Properties predicted by machine learning for known or invented materials (not first-principles results)

ML-r2SCAN+rVV10 with HSE06 band edges run on NbSe2/single-layer MoTe2 (remark: this method failed a lab check) finished: Schottky barrier Φ_n = 1.37 eV
ML-r2SCAN+rVV10 with HSE06 band edges run on monolayer PtTe2 on TiSe2 (remark: this method failed a lab check) finished: Schottky barrier Φ_n = 0.98 eV
ML-r2SCAN+rVV10 with HSE06 band edges run on Ag(100)/single-layer PdSe2 (remark: this method failed a lab check) finished: Schottky barrier Φ_n = 0.68 eV
ML-r2SCAN+rVV10 with HSE06 band edges run on Mo(111)/single-layer SnS2 (remark: this method failed a lab check) finished: Schottky barrier Φ_n = 0.77 eV
ML-r2SCAN+rVV10 with HSE06 band edges run on Ta(110)/single-layer MoS2 (remark: this method failed a lab check) finished: Schottky barrier Φ_n = 0.88 eV
ML-r2SCAN+rVV10 with HSE06 band edges run on WSi2(110)/single-layer SnSe2 (remark: this method failed a lab check) finished: Schottky barrier Φ_n = 0.11 eV
ML-r2SCAN+rVV10 with HSE06 band edges run on In(101)/single-layer h-BN (remark: this method failed a lab check) finished: Schottky barrier Φ_n = 2.52 eV
ML-r2SCAN+rVV10 with HSE06 band edges run on monolayer WSSe (S side down) on TiN(100) (remark: this method failed a lab check) finished: Schottky barrier Φ_n = 0.13 eV
ML-r2SCAN+rVV10 with HSE06 band edges run on ZrC(100)/single-layer MoS2 (remark: this method failed a lab check) finished: Schottky barrier Φ_n = 0.17 eV
ML-r2SCAN+rVV10 with HSE06 band edges run on monolayer BiOBr on HfN(100) (remark: this method failed a lab check) finished: Schottky barrier Φ_n = -0.89 eV
ML-r2SCAN+rVV10 with HSE06 band edges run on monolayer PtS2 on VTe2 (remark: this method failed a lab check) finished: Schottky barrier Φ_n = 0.74 eV
ML-r2SCAN+rVV10 with HSE06 band edges run on TiN(110)/single-layer ZrSe2 (remark: this method failed a lab check) finished: Schottky barrier Φ_n = 0.21 eV
ML-r2SCAN+rVV10 with HSE06 band edges run on monolayer PtS2 on 1T-TaS2 (remark: this method failed a lab check) finished: Schottky barrier Φ_n = 0.96 eV
ML-r2SCAN+rVV10 with HSE06 band edges run on monolayer α-In2Se3 (octahedral In down) on Ga(010) (remark: this method failed a lab check) finished: Schottky barrier Φ_n = -0.27 eV
ML-r2SCAN+rVV10 with HSE06 band edges run on NbSe2/single-layer BiOBr (remark: this method failed a lab check) finished: Schottky barrier Φ_n = 0.87 eV
ML-r2SCAN+rVV10 with HSE06 band edges run on W(110)/single-layer SnS (remark: this method failed a lab check) finished: Schottky barrier Φ_n = 0.90 eV
ML-r2SCAN+rVV10 with HSE06 band edges run on monolayer SnS on TaN(110) (remark: this method failed a lab check) finished: Schottky barrier Φ_n = 1.06 eV
ML-r2SCAN+rVV10 with HSE06 band edges run on Cr(110)/single-layer PbI2 (remark: this method failed a lab check) finished: Schottky barrier Φ_n = 1.04 eV
ML-r2SCAN+rVV10 with HSE06 band edges run on monolayer SnO on TaC(100) (remark: this method failed a lab check) finished: Schottky barrier Φ_n = 1.30 eV
ML-r2SCAN+rVV10 with HSE06 band edges run on NiTe2/single-layer HfSe2 (remark: this method failed a lab check) finished: Schottky barrier Φ_n = 0.25 eV
ML-r2SCAN+rVV10 with HSE06 band edges run on Ru(0001)/single-layer PtSe2 (remark: this method failed a lab check) finished: Schottky barrier Φ_n = 1.13 eV
ML-r2SCAN+rVV10 with HSE06 band edges run on TaC(100)/single-layer WSi2N4 (remark: this method failed a lab check) finished: Schottky barrier Φ_n = 0.39 eV
ML-r2SCAN+rVV10 with HSE06 band edges run on PtTe/single-layer Bi2Te3 (remark: this method failed a lab check) finished: Schottky barrier Φ_n = -0.27 eV
ML-r2SCAN+rVV10 with HSE06 band edges run on monolayer InSe on NiSi2(110) (remark: this method failed a lab check) finished: Schottky barrier Φ_n = 0.52 eV
ML-r2SCAN+rVV10 with HSE06 band edges run on TaN(100)/single-layer PdSe2 (remark: this method failed a lab check) finished: Schottky barrier Φ_n = 0.98 eV
ML-r2SCAN+rVV10 with HSE06 band edges run on Tl(0001)/single-layer MoSe2 (remark: this method failed a lab check) finished: Schottky barrier Φ_n = 0.36 eV
ML-r2SCAN+rVV10 with HSE06 band edges run on monolayer ZrNCl on Ti(0001) (remark: this method failed a lab check) finished: Schottky barrier Φ_n = -0.23 eV
ML-r2SCAN+rVV10 with HSE06 band edges run on monolayer PtSe2 on Zr(0001) (remark: this method failed a lab check) finished: Schottky barrier Φ_n = 1.33 eV
ML-r2SCAN+rVV10 with HSE06 band edges run on monolayer WSSe (Se side down) on Ag(100) (remark: this method failed a lab check) finished: Schottky barrier Φ_n = 0.76 eV
ML-r2SCAN+rVV10 with HSE06 band edges run on PdTe2/single-layer WSSe (Se side down) (remark: this method failed a lab check) finished: Schottky barrier Φ_n = 1.37 eV
ML-r2SCAN+rVV10 with HSE06 band edges run on Ir(110)/single-layer BiOBr (remark: this method failed a lab check) finished: Schottky barrier Φ_n = -0.42 eV